Machine-learning estimates, not calculations

ML-predicted HSE06 gives interstitial C beside Mo in place of one C atom in 4H-SiC (remark: shallow levels aren't counted) a transition level above valence band (-1/-2) of 3.14 eV.
ML-predicted HSE06 gives the Si vacancy and the N interstitial on neighbouring sites in diamond cubic Si (remark: shallow levels aren't counted) a ε(+1/0) − E_V of 0.29 eV.
estimated HSE06 predicts that interstitial Co next to interstitial Ga in zinc-blende GaAs [F-43m] (remark: shallow levels aren't counted) has a thermodynamic +1/0 level above the valence band of 1.21 eV.
ML-estimated HSE06 gives a complex of carbon replacing a zirconium atom and magnesium at a zirconium site in monoclinic ZrO2 [P21/c] (remark: shallow levels aren't counted) a +1/0 level relative to the VBM of 0.8 eV.
surrogate HSE06 predicts that a complex of S substituting for Sb and Ti on the Ga site in cubic GaSb (remark: shallow levels aren't counted) has a +2/0 thermodynamic level (from VBM) of 0.35 eV.
estimated HSE06 gives one Zr atom in place of a host Hf atom in the first coordination shell of the Cr interstitial in monoclinic HfO2 (remark: shallow levels aren't counted) a +4/+3 charge-state transition energy above the VBM of 1.11 eV.
ML-HSE06 gives In at a site normally held by Al immediately neighbouring one Mn atom in place of a host Al atom in wurtzite AlN [P63mc] (remark: shallow levels aren't counted) an energy of the 0/-1 transition above the valence band top of 2.38 eV.
estimated HSE06 predicts that the 1NN complex of a single Sn atom replacing Ga with one Ti atom in place of a host Ga atom in alpha-GaN (remark: shallow levels aren't counted) has a transition level above valence band (+2/+1) of 2.39 eV.
ML-predicted DFT-HSE06 predicts that the complex formed by a vanadium interstitial defect and a calcium-for-indium substitution in bixbyite In₂O₃ [Ia-3] (remark: shallow levels aren't counted) has a trap level Et − Ev (+/2+) of 2.42 eV.
estimated HSE06 predicts that Ba on Sn's site next to Li on Sn's site in rutile SnO2 (remark: shallow levels aren't counted) has a E(-3/-4) − E_VBM of 2.64 eV.
ML-estimated HSE06 gives the Sc_Ga substitutional defect as a nearest neighbour of substitutional Li on the Ga site in β-Ga2O3 [C2/m] (remark: shallow levels aren't counted) a 0/-1 thermodynamic level (from VBM) of 1.37 eV.
ML-estimated HSE06 gives a complex of the Co interstitial and the Se_O substitutional defect at nearest-neighbour separation in theta-Al2O3 (remark: shallow levels aren't counted) a transition level above valence band (+2/+1) of 2.49 eV.